Estimated by a model fitted to DFT

With ML-r2SCAN+rVV10, we obtain for rutile-type SnO2(101) covered by Nb(110) (remark: this method failed a lab check: a work of adhesion's change between two substrates) an ideal work of separation (W_sep) of 4 J m-2. With ML-r2SCAN+rVV10, we obtain for Pm-3m ZrRh3(110) on top of Pm-3m ZrRu(100) a separation work of 5.1 J m-2. With ML-r2SCAN+rVV10, we obtain for P63/mmc InGaO3(0001) on R-3 ZnSnF6(01-12) a separation work of 0.9 J m-2. With ML-r2SCAN+rVV10, we obtain for P6/mmm VB2(10-12) on P-6m2 TaN(11-20) a separation work of 3.8 J m-2. Calculations on Im-3m Fe(100) on top of P21/m TaSe3(001) with ML-r2SCAN+rVV10 yield a separation work of 1.9 J m-2. With ML-r2SCAN+rVV10, we obtain for Fdd2 Au2O3(010) on top of P-3m1 Pr2O3(0001) a separation work of 2.7 J m-2. With ML-r2SCAN+rVV10, we obtain for I4/mcm Zr2Si(211) on top of P4/nmm TaMoN(001) a separation work of 2.6 J m-2. Calculations on MnP-type NiSi(011) covered by Pt(111) with ML-r2SCAN+rVV10 (remark: this method has passed no lab check, and failed one on pairs that react) yield an ideal work of separation (W_sep) of 4 J m-2. Calculations on P4/nmm PbBrF(001) on top of F-43m CdSe(110) with ML-r2SCAN+rVV10 yield a separation work of 0.3 J m-2. With ML-r2SCAN+rVV10, we obtain for P6/mmm BaAg5(10-10) on top of P4/nmm PbClF(001) (remark: this method failed a lab check: work of separation) a separation work of 0.9 J m-2. With ML-r2SCAN+rVV10, we obtain for Al-terminated 211 MAX-type Ti2AlN(0001) covered by Sb(0001) (remark: this method has passed no lab check, and failed one on pairs that react) an ideal work of separation (W_sep) of 0.9 J m-2. With ML-r2SCAN+rVV10, we obtain for Mo-terminated cubic perovskite-type SrMoO3(001) covered by Cu(111) (remark: this method has passed no lab check, and failed one on pairs that react) an ideal work of separation (W_sep) of 1.7 J m-2. Calculations on Ibam SiSe2(100) on top of Pnma SrZnO2(001) with ML-r2SCAN+rVV10 yield a separation work of 0.3 J m-2. Calculations on Pm-3m MgAu(110) on top of P63/mmc MnTe(0001) with ML-r2SCAN+rVV10 (remark: this method failed a lab check: work of separation) yield a separation work of 0.7 J m-2. Calculations on I41/amd WB(112) on P4/nmm TaMoN(001) with ML-r2SCAN+rVV10 yield a separation work of 2.5 J m-2. Calculations on Cmcm CrB(111) on Fm-3m LiI(100) with ML-r2SCAN+rVV10 (remark: this method failed a lab check: work of separation) yield a separation work of 0.5 J m-2.